Values estimated by a neural network for possibly hypothetical materials (not calculations):

ML-r2SCAN meta-GGA gives a NiSi₂/AlGaN₂(0001) stack an interface energy of 1.2 J/m². ML-r2SCAN+rVV10 with HSE06 band edges gives a fcc Au(111)/MgSiO₃(110) [C2/c] Schottky contact (remark: this method failed a lab check) an n-type SBH of 2.9 eV. ML-r2SCAN meta-GGA gives Ti4NiC2 (I4/mmm) a ΔHf of -0.7 eV atom⁻¹. ML-r2SCAN meta-GGA gives a neutral O vacancy in Al2Se2O9 (R-3c) (O-rich) a formation energy E_f of 1.4 eV. ML-r2SCAN meta-GGA predicts that the Ga1 Ge1 (101̄1) surface (P6/mmm) has a work function Φ of 4.4 eV. ML-r2SCAN meta-GGA predicts that O3 Sr1 (Aea2) has a shear elastic modulus of 23 GPa. ML-r2SCAN+rVV10 predicts that a film of rutile RuO₂(101) on fcc Cu(110), fit 4 (remark: this method failed a lab check) has a work of separation W_sep of 1.9 J/m². ML-r2SCAN meta-GGA predicts that a-HfSiO₄ with a crystalline V metal gate, interfacial oxygen 4.5 nm⁻² (remark: a learned potential made the glass) has a work of separation W_sep without relaxation of 1.9 J/m². ML-r2SCAN meta-GGA gives La3Si on amorphous HfO2 with 4.5 O/nm² between them (remark: a learned potential made the glass; this method failed a lab check) a Φm,eff of 3.3 eV. ML-PBEsol+U predicts that Hf1 K2 O5 Pb1 (P3̄m1) has a static relative permittivity of 16. ML-HSE06 hybrid DFT gives P1 Sc4 Te3 (Cm) a predicted bandgap of 0.0 eV. ML-r2SCAN meta-GGA predicts that F20 Si1 Sn3 Ta2 (R3̄m) has a CBM effective mass of 10 m_e. ML-r2SCAN+rVV10 predicts that Ba2 Bi1 O3 Sc3 Sr4 (P3) has an ωp of 1.6 eV. ML-r2SCAN+rVV10 gives P2 Se1 Y4 (R3̄m) an ωp of 2.5 eV. ML-r2SCAN, quasi-harmonic to first order predicts that Ba2Ca2As2O (I4/mmm) has a mean linear thermal expansion coefficient at 300 K from r2SCAN of 14 ppm/°C. ML-r2SCAN meta-GGA gives a-Fe₅₈W₁₄B₂₈ (at.%) (remark: a learned potential made the glass) a mass per unit volume of 9.6 g/cm3. ML-r2SCAN with HSE06 band edges predicts that the point defect Caᵢ in Ba1 Ca4 O5 (C2/m) (growth conditions most conducive to defect formation) (remark: further charges may be stable) has a formation energy with the Fermi level at midgap of 2.5 eV. ML-r2SCAN+rVV10 predicts that the Fe1 Rb1 Te2 (110) surface (I4̄2d) has a γ_surf of 0.3 J/m². ML-r2SCAN meta-GGA predicts that Ag4 S5 Te1 (P1) has a predicted bandgap of 1.0 eV. ML-r2SCAN meta-GGA predicts that Ta3Ge4B2 (P63/mmc) has a ΔHf of -0.3 eV atom⁻¹. ML-HSE06 hybrid DFT predicts that amorphous Al58Si30Mg12 oxide (remark: a learned potential made the glass) has a predicted band gap including tail states of 5.4 eV. ML-r2SCAN+rVV10 gives a film of tetragonal HgI₂(001) on orthorhombic Ba₂ZnAs₂(010) (remark: this method failed a lab check) a work of separation W_sep of 0.6 J/m². ML-r2SCAN+rVV10 gives Ca21 H48 La7 Os1 Si3 (C2/c) a predicted bandgap of 0.0 eV. ML-r2SCAN meta-GGA predicts that silver arsenate (C2/c) has a CBM effective mass of 0.5 m_e. ML-r2SCAN with HSE06 band edges predicts that the point defect Sn_Cu in Cu3 O1 P1 Se3 (Cm) (remark: further charges may be stable) has a charge-state transition level (+/0) referenced to the VBM of 0.9 eV. ML-r2SCAN+U predicts that O6 Rb1 Sr3 (P2₁/c) has a bulk modulus B of 59 GPa. ML-r2SCAN meta-GGA gives a neutral O vacancy in Sc2O3 (P-3m1) (O-rich) a formation energy E_f of 6.4 eV. ML-r2SCAN meta-GGA predicts that non-crystalline Hf₀.₃₇Mg₀.₂₉Si₀.₁₉La₀.₁₅O₀.₆₅₄N₀.₆₅₄ (remark: a learned potential made the glass) has a zero-frequency dielectric constant of 18. ML-r2SCAN+rVV10 gives the Rb2 Sb2 Si1 (141) surface (Ibam) an E_vac − E_VBM of 2.8 eV. ML-HSE06 hybrid DFT gives La1 S6 Sb3 (Pc) a clamped-ion dielectric permittivity ε(∞) of 9. ML-r2SCAN with hybrid band edges gives amorphous P0.9Y0.1O2.4 on monolayer MoS2 (remark: a learned potential made the glass; this method failed a lab check) a conduction band offset (P₀.₉Y₀.₁O₂.₄ minus MoS₂) of 3.0 eV. ML-r2SCAN with HSE06's shift predicts that amorphous Hf47Ni36Si17 oxide (remark: a learned potential made the glass; this method failed a lab check) has a predicted optical band gap (Tauc) of 4.9 eV.